Surrogate-model predictions for materials that may not exist

We ran ML-r2SCAN+rVV10 on a tetragonal CuAu (101)/α-GaGeTe (0001) stack, lattice match 2 (remark: this method failed a lab check) and found that its ideal work of separation is 0.63 J m⁻².